ML-r2SCAN+rVV10 predicts that HgZnMn2Te4 (I-42m) has a tensile modulus of 39.6 GPa.
ML-r²SCAN predicts that Zr2Sn3PRu2 (Cm) has a tensile modulus of 138 GPa.
ML-r²SCAN gives K4Na12In4SiTe12 (I23) a tensile modulus of 21.3 GPa.
ML-r²SCAN gives Ca2PN3 (Cmc2_1) a tensile modulus of 165 GPa.
ML-r2SCAN+rVV10 gives Sr3La2YTe6 (C2/m) a tensile modulus of 66 GPa.
ML-r²SCAN gives TaRh12Ga3 (R-3m) a tensile modulus of 274 GPa.
ML-r2SCAN+rVV10 predicts that Sr2Hf7O16 (R-3) has a tensile modulus of 255 GPa.
ML-r²SCAN gives IrIn2Ga (I41/amd) a tensile modulus of 86 GPa.
ML-r²SCAN gives LaAu4Sb (F-43m) a tensile modulus of 55 GPa.
ML-r²SCAN predicts that CaEr2Ta4Ni6B3 (R-3m) has a tensile modulus of 187 GPa.
ML-r2SCAN+rVV10 gives CaIn3Sn2SbS9 (Amm2) a tensile modulus of 54 GPa.
ML-r²SCAN gives Ba2Mg8FeCo (Pmma) a tensile modulus of 42.5 GPa.
ML-r²SCAN gives Sc3Hf2TaB6 (P2/m) a tensile modulus of 316 GPa.
ML-r²SCAN predicts that Ta4Fe8CuTe10 (Imm2) has a tensile modulus of 70 GPa.
ML-r²SCAN predicts that HfCoO4 (P-31m) has a tensile modulus of 273 GPa.
ML-r²SCAN predicts that Al4CoRu3 (I4/mmm) has a tensile modulus of 291 GPa.
ML-r²SCAN predicts that MgCo4Pd (F-43m) has a tensile modulus of 163 GPa.
ML-r²SCAN predicts that In31TiO32 (I4mm) has a tensile modulus of 70 GPa.
ML-r²SCAN gives Pd3Tl2Sb (Cmcm) a tensile modulus of 66 GPa.
ML-r²SCAN predicts that Ta4Ti8Nb4FeMo (P4/nmm) has a tensile modulus of 112 GPa.
ML-r²SCAN predicts that Y2Er3Ni4Sn4C2 (P-3m1) has a tensile modulus of 133 GPa.
ML-r²SCAN predicts that Al2HgTe2Se2 (P3m1) has a tensile modulus of 37.9 GPa.
ML-r2SCAN+rVV10 predicts that YSnSb (P4/nmm) has a tensile modulus of 88 GPa.
ML-r²SCAN predicts that Ca5Si3O (I4/mcm) has a tensile modulus of 92 GPa.